Machine-learning estimates, not calculations

We ran ML-r2SCAN+rVV10 on YSi(010) [Cmcm] on top of MgTe(10-10) [P63mc] (remark: this method failed a lab check: work of separation) and found that its work of separation is 1 J/m².
We ran ML-r2SCAN+rVV10 on the interface between Ag(001) and LiTaO3(10−10) (remark: this method failed a lab check: a work of adhesion's change between two substrates) and found that its work of separation is 0.63 J/m².
When P-6m2 ZrTe(11-20) on P4/nmm Ta2Se(001) is calculated with ML-r2SCAN+rVV10, the work of separation is 0.59 J/m².
We ran ML-r2SCAN+rVV10 on Cu(111) on Mg-ended KMgF3(001) (cubic perovskite structure) (remark: this method failed a lab check: a work of adhesion's change between two substrates) and found that its work of separation is 0.47 J/m².
When FeSe2(010) [Pnnm] on top of AlF3(10-14) [R-3c] is calculated with ML-r2SCAN+rVV10, the work of separation is 0.78 J/m².
When V3B2(110) [P4/mbm] on top of CoSn(20-21) [P6/mmm] is calculated with ML-r2SCAN+rVV10, the work of separation is 4.3 J/m².
We ran ML-r2SCAN+rVV10 on Li3Sb(110) [Fm-3m] on top of GeSe(100) [Pnma] and found that its work of separation is 0.66 J/m².
When Mn2Au(001) [I4/mmm] on top of MoS2(0001) [P63/mmc] is calculated with ML-r2SCAN+rVV10 (remark: this method failed a lab check: work of separation), the work of separation is 1.2 J/m².